IrSn$_2$–Si(100) interface, with segregated As
functional: ML-r2SCAN
interfacial energy: 0.68 J/m2

crystalline TiScN2 on amorphous Al2O3
functional: ML-r2SCAN
remark: a learned potential made the glass
W$_{sep}$ (unrelaxed): 1.33 J/m2